Calculated results with some random noise added

compound & space group & system & functional & remark & transition level above valence band (+1/0) [eV] \\
\hline
monoclinic hafnium oxide & P2$_1$/c & Si$_{\mathrm{Hf}}$–Sr$_{\mathrm{Hf}}$ center & approximate HSE06 & the host may rearrange around Si_Hf–Sr_Hf(+1); a lower state of Si_Hf–Sr_Hf(+1) may be missing; the host may rearrange around Si_Hf–Sr_Hf(0) & 0.56 \\